CuGePS [Pmn2$_{1}$, #31], (010) slab by ML-r²SCAN+rVV10 -> surface energy per unit area 0.5 J m-2